Machine-learning estimates, not calculations

| compound | method | work of separation W_sep [J/m²] |
|---|---|---|
| P63mc MoN(10-10) on Pm-3m ThTe(110) | ML-r²SCAN+rVV10 | 2.99 |